Rough figures, taken from calculations and perturbed at random.

Modelling Pb on AlGaAs$_{2}$ (110) (remark: this method failed a lab check: a barrier's change between two contacts on one III–V crystal; this method failed a lab check: a barrier's change between two nitrides or other such compounds on Si or Ge) with approximate r2SCAN with HSE06 band edges, one finds that the Schottky barrier Φ$_{n}$ is about 0.96 eV.
Q: What is the approximate r2SCAN+rVV10 with HSE06 band edges valence band step from PtS$_{2}$ to ZrNBr for a bilayer with PtS$_{2}$ on top of ZrNBr (remark: this method failed a lab check: barrier for holes)? A: about 0.57 eV.
With the approximate HSE06 with spin–orbit coupling functional, the shift in the Schottky barrier for electrons for sample 7 of the Si/amorphous Ti$_{0.50}$Si$_{0.50}$ junction with Si replaced by As at site 3 of the film (neighbour shell of 7 Ti and 1 Si) works out to about 0.21 eV.
Entry for Si (111) [Fd$\bar{3}$m] grown on GeSb$_{2}$Te$_{4}$ (0001) [R$\bar{3}$m]: approximate r2SCAN+rVV10 with HSE06 band edges valence band step from GeSb$_{2}$Te$_{4}$ to Si = 0.21 eV.
At the approximate r2SCAN level, the bulk-to-interface segregation energy ΔE$_{seg}$ (Si$_{0.5}$Ge$_{0.5}$ bulk reference) for As in place of Ge or Si at the interface of Si0.5Ge0.5 on Si(001) (1.69×10¹⁴ per cm²) (remark: the alloy is an ordered stand-in) is -0.1 eV.
If you need the pairing energy (energy cost of separating the pair) for neutral defects for the Ge$_{Ga}$–Zn$_{Ga}$ center in alpha-GaN, approximate HSE06 gives about 3.89 eV.
For the Sb$_{Si}$–N$_{i}$ center in Si-I, we find the approximate HSE06 pairing energy (energy cost of separating the pair) for neutral defects to be about 1.32 eV.
For the Schottky barrier Φ$_{p}$ of Pm-3m LuMg(110) on Fm-3m PbSe(110) (remark: this method failed a lab check: a barrier's change between two metals on one substrate), approximate r2SCAN+rVV10 with HSE06 band edges yields 0.4 eV.
If approximate r2SCAN+rVV10 is used for the Mg$_{2}$NF (001) [I4$_{1}$/amd]/RuP$_{2}$ (101) [Pnnm] interface, the resulting separation work is about 1.96 J/m².
Turning to HfO$_{2}$ (111) [Fm$\bar{3}$m] grown on NbBO$_{4}$ (100) [I4$_{1}$/amd], the approximate r2SCAN+rVV10 with HSE06 band edges valence band step from NbBO$_{4}$ to HfO$_{2}$ amounts to 0.96 eV.
This section concerns Na in an interfacial interstitial site of the Si-on-Si$_{0.75}$Ge$_{0.25}$(001) heterostructure (areal density 1.66 × 10¹⁴ cm⁻²) (remark: the alloy is an ordered stand-in), whose E(solute in Si) − E(solute in Si$_{0.75}$Ge$_{0.25}$) in approximate r2SCAN is 0.24 eV.
Note on La$_{2}$O$_{3}$ (0001) [P$\bar{3}$m1] grown on TlBr (110) [Pm$\bar{3}$m]: valence band step from TlBr to La$_{2}$O$_{3}$ with approximate r2SCAN+rVV10 with HSE06 band edges is about -1.20 eV.
